# Neural-network predictions for possibly hypothetical materials

When Ba3CoRhO6 [R-3c] is calculated with ML-PBEsol+U, the static k value is 18.
We ran ML-r2SCAN with HSE06 band edges on a magnesium atom occupying a gallium lattice site in gallium antimonide [F-43m] (remark: further charges may be stable) and found that its (0/-) level relative to the valence band maximum is 0.0 eV.
We ran ML-r2SCAN+rVV10 with HSE06 band edges on the Pd3S(111) (Cmcm)/Ga2Se3(010) (Cc) interface, coincidence cell 2 (remark: this method failed a lab check) and found that its electron Schottky barrier is 1.2 eV.
When La2AlTeSeF3Cl2 [Pcc2] is calculated with ML-r²SCAN, the bulk modulus is 54 GPa.
When V6AuIr5 [C2/m] is calculated with ML-r²SCAN, the formation enthalpy is -0.5 eV/atom.
We ran ML-r²SCAN on YZnGe [I4/mmm] (remark: without LO-TO splitting) and found that its top zone-centre optical mode is 224 cm^-1.
When a-Hf0.36Al0.28Zr0.24Ti0.12O1.86 is calculated with ML-r2SCAN+rVV10 (remark: a learned potential made the glass), the elastic modulus is 144 GPa.
When an interstitial hydrogen atom in WMoS4 [Cmm2] is calculated with ML-r2SCAN+rVV10 with HSE06 band edges (remark: further charges may be stable), the (+/0) level relative to the valence band maximum is 1.0 eV.
When the (100) facet of Cs2Te2S [Pnma] is calculated with ML-r2SCAN+rVV10, the surface energy σ is 0.3 J/m².
We ran ML-r2SCAN+rVV10 on amorphous W63Si37 oxide (remark: a learned potential made the glass) and found that its dens. is 4.4 g/cm³.
When the SrAgP(10-10) (P63/mmc)/Lu2Ti2O7(110) (Fd-3m) interface is calculated with ML-r2SCAN+rVV10 with HSE06 band edges, the ΔEv (SrAgP relative to Lu2Ti2O7) is 3.9 eV.
When Ta5Hf [Cmmm] is calculated with ML-r²SCAN, the plasma energy ħω_p is 6.3 eV.